Output of a DFT surrogate for materials that may not exist (not simulated directly):

TiSb₃S₈ (space group R3̄m, No. 166) by ML-r²SCAN+rVV10 -> phonon cutoff frequency 347 1/cm
La₂Y₂Be₄GePbO₁₄ (space group P2₁/c, No. 14) by ML-r²SCAN shifted to the HSE06 gap -> estimated absorption onset relative to the band gap 0.210 eV
La₄Mg₃Ti₂Sn₆ (space group C2/m, No. 12) by ML-DFT-r2SCAN -> E 96 GPa
GeS (space group I4/mmm) by ML-r²SCAN shifted to the HSE06 gap + SOC -> photovoltaic efficiency limit of a 0.5 μm film from direct optical transitions 7.6 %
Y4SnPS2 (space group P-3) by ML-r²SCAN+rVV10 -> interband ε_2 at 1.25 eV 11.5
Nb₃Mg₂Si₂ (space group Immm, No. 71) by ML-DFT-r2SCAN -> cohesion energy 4.87 eV atom⁻¹
ordered Y₃CTe₀.₅S₁.₅ (space group C2/m, No. 12) by ML-DFT-r2SCAN -> modulus of hydrostatic compression 94 GPa
ordered YIn₂.₅Ga₂.₅Rh₆ (space group Pm3̄m, No. 221) by ML-DFT-r2SCAN -> plasmonic figure of merit −ε′/ε″ at 633 nm 0.00
Mn₃Co₃Ru₃RhAu₂ (space group Cmmm, No. 65) by ML-DFT-r2SCAN -> d ln μ/d ln V of the magnetic moment μ 0.70
IrO₂(100)/Al(110) stack by ML-r²SCAN+rVV10 -> work function difference (IrO₂ minus Al) 2.06 eV
Cs2K3H5 (space group Pmn21) by ML-r²SCAN+rVV10 -> estimated lowest direct energy gap with spin–orbit effects 3.16 eV
Nb6NiRh (space group Pm-3) by ML-DFT-r2SCAN -> 550 nm reflectance 67.6 %